# Approximate values from a learned model for known or invented materials

We ran ML-r2SCAN with hybrid band edges on amorphous Sc2Y2O7 on Si (remark: a learned potential made the glass; this method failed a lab check) and found that its conduction band offset of Sc2Y2O7 with respect to Si is 1.7 eV. When K2VO2N (space group Cmcm, #63) is calculated with ML-DFT-r2SCAN, the effective mass (holes) is 1.7 m₀. When an amorphous SiO2/HfO2 gate stack with 50% Ge–50% Rb oxide dipole layer is calculated with ML-DFT-r2SCAN (remark: a learned potential made the glass; this method failed a lab check; the HfO2 is largely crystalline), the V_t shift is -1.09 V. We ran ML-r2SCAN+D3 on melt-quenched amorphous Sb0.48Se0.52 (remark: a learned potential made the glass) and found that its estimated band gap excluding tail states is 1.3 eV. When Pm-3n Mo3Si(100) on Cmcm NiB(010), fit 2 is calculated with ML-r2SCAN+rVV10 (remark: this method failed a lab check), the interfacial work of separation is 3.8 J/m². We ran ML-DFT-r2SCAN on Sr2(CN2)Cl2 (space group P-3m1, #164) and found that its electron effective mass m* is 0.5 m₀. We ran ML-DFT-HSE06 on Cs2NaEuF6 (space group Pna21, #33) and found that its ε_inf is 2.1. We ran ML-RPBE on a (010)-oriented Sn7BiSe12 surface (space group P2/c, #13) and found that its E_ads of OH (RPBE) is 0.5 eV. When Zn2CdHgGe4As8 (space group R3m, #160) is calculated with ML-r2SCAN+rVV10 (remark: without LO-TO splitting), the maximum zone-center phonon frequency (no LO-TO splitting) is 286 cm⁻¹. We ran ML-r2SCAN+rVV10 on Y3Ta3Te2As4 (space group P-3m1, #164) and found that its modulus of rigidity is 62 GPa. We ran ML-DFT-r2SCAN on Hf4CoSi (space group P4/mcc) and found that its modulus of rigidity is 46 GPa. We ran ML-r2SCAN+rVV10 on a CuZn (110) contact to ML MoSi2N4 and found that its rigid work of separation is 0.4 J/m². When a (100)-oriented CuZnZrO3 surface (space group C2/m, #12) is calculated with ML-DFT-r2SCAN, the surface energy per unit area is 0.6 J/m². We ran ML-r2SCAN+rVV10 on Fm-3m SrF2(111) on I4/mcm Ta2Ni(110) (remark: this method failed a lab check) and found that its interfacial work of separation is 1.3 J/m². We ran ML-r2SCAN with HSE06's shift on melt-quenched amorphous Ca0.72Ta0.28O1.42 (remark: a learned potential made the glass; this method failed a lab check) and found that its estimated optical gap E_opt from Tauc extrapolation is 5.1 eV. When an amorphous SiO2/HfO2 gate stack with 50% Gd–50% Sm oxide dipole layer is calculated with ML-DFT-r2SCAN (remark: a learned potential made the glass; this method failed a lab check; the HfO2 is largely crystalline), the V_t shift is -0.48 V. When Fm-3m Mg2Si (111)/Fd-3m LaRu2 (111) is calculated with ML-r2SCAN+rVV10 (remark: this method failed a lab check), the interfacial work of separation is 2.1 J/m². We ran ML-PBEsol+SOC on Ca8Bi9Pt3 (space group Amm2, #38) and found that its electrical resistivity at 300 K is 79 μΩ-cm. We ran ML-DFT-r2SCAN on Y3Ni4In7 (space group C2/m) and found that its modulus of rigidity is 38 GPa. When ScSi on O-terminated diamond(001) is calculated with ML-r2SCAN with HSE06 band edges (remark: this method failed a lab check), the electron injection barrier is 3.3 eV. When Ge and Ag on each other's sites in Y8AgGe5 (space group I-4, #82) (charge: 0) is calculated with ML-DFT-r2SCAN, the energy cost of swapping two nearby atoms is 0.7 eV. When a (010)-oriented YRaSb2 surface (space group Pbcm, #57) is calculated with ML-r2SCAN+rVV10, the surface energy per unit area is 0.7 J/m². When Sr3Ta2In2Fe (space group P42/mmc, #131) is calculated with ML-r2SCAN+rVV10, the estimated E_gap is 0.0 eV. We ran ML-DFT-PBEsol on Sc5GeSi5 (space group C2/m, #12) and found that its electrical resistivity at 300 K is 36 μΩ-cm. When BaMg10Te6Se6 (space group P1) is calculated with ML-DFT-HSE06, the estimated E_gap is 2.6 eV. When La3Fe32Pd12Au (space group Cm, #8) is calculated with ML-DFT-r2SCAN, the bare plasma frequency ω_pl is 3.1 eV. We ran ML-DFT-HSE06 on Mg4Te3Se (space group Pm-3m, #221) and found that its ε_inf is 7.3. We ran ML-DFT-HSE06 on melt-quenched amorphous SiAlTaOxNy (Si:Al:Ta = 62:34:4, O:N = 70:30) (remark: a learned potential made the glass) and found that its estimated energy gap including band tails is 4.3 eV. We ran ML-DFT-r2SCAN on Na3PdCl7 (space group Cm) and found that its electron effective mass m* is 2.2 m₀. When Pt3Sn(111) on HfGeO4(001) (scheelite structure) is calculated with ML-r2SCAN+rVV10 with HSE06 band edges, the electron injection barrier is 2.1 eV. When Cs2KHfOF5 (space group I4mm) is calculated with ML-DFT-r2SCAN, the electron effective mass m* is 0.5 m₀. We ran an ML model of a learned potential on melt-quenched amorphous Ge0.24Si0.08Se0.68 and found that its specific mass is 3.7 g/cm^3.